| formula | space group | case | theory | result |
|---|---|---|---|---|
| SrSnAs₂(001) slab | C2/c, monoclinic | - | ML-r2SCAN+rVV10 | surface energy γ 0.61 J m-2 |
| MgSnP₂ | I4̄2d, tetragonal | pair of Mg_Sn and Sn_Mg antisite defects, charge: 0 | ML-r2SCAN+rVV10 | swap energy ΔE_swap for two nearby atoms 1.20 eV |